Surrogate-model predictions

* orthorhombic Pt₃Ge₂(100) on cubic Mo₃Si(110): estimated r2SCAN+rVV10 work of interfacial separation 4.17 J/m²